Surrogate-model predictions

surrogate HSE06 gives Y on Hf's site next to interstitial Co in polar orthorhombic HfO2 (remark: shallow levels aren't counted) a thermodynamic charge transition level (0/-1) from the valence band of 4.53 eV.

ML-HSE06 predicts that the nearest-neighbour configuration of P substituting for Si and substitutional Cu on the Si site in α-quartz SiO2 in P3221 (remark: shallow levels aren't counted) has a -1/-2 thermodynamic level (from VBM) of 4.24 eV.

estimated HSE06 gives the La_C-Ti_Si pair in 4H-SiC (remark: shallow levels aren't counted) a location of ε(+2/+1) above the valence band edge of 0.79 eV.

estimated HSE06 predicts that Nb substituting for Al paired with Zr on the Al site in α-Al2O3 (remark: shallow levels aren't counted) has a transition level above valence band (+3/+2) of 3.24 eV.